# Estimates from a network trained on simulations for known or invented materials (not first-principles results)

Task: estimate the ML-DFT-r2SCAN result for Ag2MgO2 [No. 18] (T = 300 K).
Answer: four phonon percent of heat carrying phonons scattering 13

Task: estimate the ML-r2SCAN+rVV10 result for RaSr3Sb2O [No. 107] (T = 300 K).
Answer: four phonon percent of heat carrying phonons scattering 10

Task: estimate the ML-DFT-r2SCAN result for InCoSiSe2S3 [C2/m] (at 300 K).
Answer: four phonon percent of heat carrying phonons scattering 7

Task: estimate the ML-DFT-r2SCAN result for Sn12BiSb3S12N4 [No. 35] (T = 300 K).
Answer: four phonon percent of heat carrying phonons scattering 14

Task: estimate the ML-r2SCAN+rVV10 result for InSiTe3 [No. 162] (T = 300 K).
Answer: four phonon percent of heat carrying phonons scattering 7

Task: estimate the ML-DFT-r2SCAN result for Nd4MnOSe6 [No. 186] (T = 300 K).
Answer: four phonon percent of heat carrying phonons scattering 20

Q: What does ML-DFT-r2SCAN give for Mg2Sn [No. 225] (T = 300 K)?
A: The four phonon percent of heat carrying phonons scattering is 8.

Q: What does ML-r2SCAN+U give for GeMnReO6 [No. 9] (T = 300 K)?
A: The four phonon percent of heat carrying phonons scattering is 3.7.

Task: estimate the ML-DFT-r2SCAN result for Cd2YbNbO6 [No. 14] (T = 300 K).
Answer: four phonon percent of heat carrying phonons scattering 15

Q: What does ML-DFT-r2SCAN give for MgMo5S8 [No. 119] (T = 300 K)?
A: The four phonon percent of heat carrying phonons scattering is 3.0.

Q: What does ML-DFT-r2SCAN give for LuWO4Cl [P-1] (at 300 K)?
A: The four phonon percent of heat carrying phonons scattering is 14.

Task: estimate the ML-r2SCAN+rVV10 result for Mg4Sc2CdCu2Te10 [I-4m2] (at 300 K).
Answer: four phonon percent of heat carrying phonons scattering 18

Task: estimate the ML-DFT-r2SCAN result for Na2IrO3 [No. 70] (T = 300 K).
Answer: four phonon percent of heat carrying phonons scattering 7

Task: estimate the ML-r2SCAN+U result for Sr2Se3 [P-1] (at 300 K).
Answer: four phonon percent of heat carrying phonons scattering 10

Q: What does ML-DFT-r2SCAN give for monetite (CaHPO4) [No. 1] (T = 300 K)?
A: The four phonon percent of heat carrying phonons scattering is 13.

Task: estimate the ML-DFT-r2SCAN result for CsLaInCu2BrO8 [No. 2] (T = 300 K).
Answer: four phonon percent of heat carrying phonons scattering 11